Machine-learned estimates follow: all values approximate what the named method would give, and none is a calculation or measurement. Some random noise has been added.

ML-estimated HSE06 predicts the attachment energy (one extra neutral interstitial joining a neutral cluster, positive if bound) for the dopant-decorated vacancy In4V in Si (Fd-3m) with one H atom in an interstitial position attached to be 1.1 eV.
For the binding energy of the 1NN complex of the Zn_i defect with Br on the Te sublattice in ZnTe (remark: all defects neutral), ML-estimated HSE06 yields 0.5 eV.
Going by ML-estimated HSE06, the pair binding strength (energy by which the neutral pair lies below its separate neutral constituents) for Ge (Fd-3m) with Br on the Ge sublattice sitting right next to Mg on a host lattice site should be 2.4 eV.
The ML-estimated r2SCAN+rVV10 prediction for the separation energy per unit area (after relaxation, impurity kept on the side that minimizes the energy) of the Sn(100)/TaN(10-11) (ε-TaN structure) stack with C at a dose of 8.1e14 cm^-2 between the layers (remark: this method has passed no lab check, and failed one on pairs that react) is 0.3 J/m².
ML-estimated r2SCAN | interstitial Nb at the interface that Si(001) forms with TaAl3 (relaxed from COD 4312726) (remark: an idealized interface) | segregation energy per dopant atom | -2.05 eV
We consider Sc(0001) on B-ended ZrB2(0001) (aluminium diboride structure) with Cl at a dose of 1.2e15 cm^-2 trapped beneath the film (remark: this method has passed no lab check, and failed one on pairs that react), for which the ML-estimated r2SCAN+rVV10 relaxed separation work is about 0.4 J/m².
According to ML-estimated r2SCAN, the best-site segregation energy (interface minus semiconductor interior) for interstitial Mn at the plane of contact between GdSi and Si(110) (remark: an idealized interface) equals -1.7 eV.
